# A fitted model's guesses for known or invented materials (not simulated directly)

TlNpF5 (Immm) was studied in ML-r2SCAN meta-GGA, where its hole mass equals 30 m₀.